ML estimates for real and hypothetical materials.

| Crystal | Symmetry | Case | Theory | Remark | Result |
|---|---|---|---|---|---|
| TiCu₈Ge₇O₃₂ | P2₁ | - | ML-r2SCAN+rVV10 | - | n-type DOS effective mass 5.1 m_0 |
| V4AlHf2Sb | P-6m2 | - | ML-r²SCAN | - | g(EF) 0.582 per eV per atom |
| Al15Sn8SbO32 | P1 | B on Sn's site, in the growth that favours it most | ML-r2SCAN with HSE06 band edges | further charges may be stable | formation energy in the +1 charge state with the Fermi level at the valence band maximum 0.72 eV |
| ScMgCu4Zn2 | P4/mmm | - | ML-r²SCAN | - | unscreened free-carrier plasma energy ħω_p 5.98 eV |
| MgI2 | P-3m1 | - | ML-r2SCAN+rVV10 | - | estimated bandgap volume deformation potential αV 1.96 eV |
| As3P2H5O15 | P2221 | - | ML-r2SCAN shifted to the HSE06 gap | - | direct absorption onset at α = 1 μm⁻¹ 6.31 eV |
| Ca3Pd2Sn2P4 | P-3m1 | - | ML-r2SCAN+rVV10 | - | single-crystal elastic constant C11 139 GPa |
| Cs3NiBr5 | I4/mcm | - | ML-r2SCAN+U+rVV10 and HSE06 | - | electronic polarizability volume 31.1 Å³ per formula unit |
| Th₂In₄Al₃N₃ | C2/c | - | ML-r²SCAN | - | smallest principal plasma frequency 1.59 eV |
| VO(AsO₄) | C2/m | - | ML-r2SCAN+SOC | - | spin-splitting coefficient α for conduction electrons 0.0000 eV Å |
| ZnIn₂HfN₄ | I-42m | temp. 300 K | ML-r²SCAN | - | tunnelling contribution as a percentage of thermal conductivity 0.3 |
| cubic NaF(100)/cubic CsAu(110) interface | - | - | ML-r2SCAN+rVV10 | - | d_min (film–substrate) 3.03 Å |